Crystal & Symmetry & Functional & Direct absorption coefficient at 589 nm [per μm] \\
\hline
Na2IrSO6 & I4/mmm & ML-r2SCAN+U shifted to the HSE06 gap & 8.9 \\
C$_6$H$_{10}$Ni$_2$B$_{20}$ & P2$_1$/c & ML-r2SCAN+rVV10 shifted to the HSE06 gap & 0.1 \\
CaLa2AsO6 & P21/c & ML-r2SCAN+U shifted to the HSE06 gap & 0.0 \\
RbBa2Ta3O10 & P21/c & ML-r2SCAN+rVV10 shifted to the HSE06 gap & 0.0 \\
AcHSe & P6$_3$/mmc & ML-r2SCAN shifted to the HSE06 gap & 0.0 \\
K$_3$SF$_7$ & Cm & ML-r2SCAN shifted to the HSE06 gap & 0.0 \\
Rb$_3$LaSc$_2$S$_6$ & P1 & ML-r2SCAN+rVV10 shifted to the HSE06 gap & 0.0 \\
La(TeO$_3$)F & P2$_1$/m & ML-r2SCAN shifted to the HSE06 gap & 0.0 \\
Cs3NaHg2Cl8 & P-3m1 & ML-r2SCAN+rVV10 shifted to the HSE06 gap & 0.0 \\
magnesium selenide (MgSe) & P4$_2$/mnm & ML-r2SCAN+rVV10 shifted to the HSE06 gap & 0.0 \\
C$_{18}$H$_{10}$Cd$_2$W$_4$O$_{12}$ & C2/m & ML-r2SCAN+rVV10 shifted to the HSE06 gap & 0.2 \\
BaSr$_2$CaAs$_4$ & C2/c & ML-r2SCAN+rVV10 shifted to the HSE06 gap & 13.7 \\
VSBr & F-43m & ML-r2SCAN shifted to the HSE06 gap & 3.7 \\
BaPrCuS3 & Cmcm & ML-r2SCAN+rVV10 shifted to the HSE06 gap & 0.1 \\
KLi$_2$YSi$_6$O$_{15}$ & C2 & ML-r2SCAN shifted to the HSE06 gap & 0.0 \\
MgZn$_4$O$_5$ & Imm2 & ML-r2SCAN shifted to the HSE06 gap & 0.0 \\
NaTl$_2$YCl$_6$ & P2/c & ML-r2SCAN+rVV10 shifted to the HSE06 gap & 0.0 \\
C$_7$H$_4$Cl$_4$FGaO & P2$_1$/m & ML-r2SCAN+rVV10 shifted to the HSE06 gap & 0.0 \\
Nb$_4$Zn$_3$As$_3$O$_9$F$_{13}$ & Cc & ML-r2SCAN shifted to the HSE06 gap & 0.0 \\
gallium niobate (GaNbO$_4$) & Pbcn & ML-r2SCAN shifted to the HSE06 gap & 0.0 \\
SrYAlS4 & P21/m & ML-r2SCAN+rVV10 shifted to the HSE06 gap & 0.0 \\
RbKTaO$_4$ & P2$_1$/m & ML-r2SCAN shifted to the HSE06 gap & 0.0 \\
Fr2Se5 & C2/m & ML-r2SCAN+rVV10 shifted to the HSE06 gap & 8.6 \\
potassium gadolinium molybdate (KGdMo$_2$O$_8$) & Pbcn & ML-r2SCAN shifted to the HSE06 gap & 0.0 \\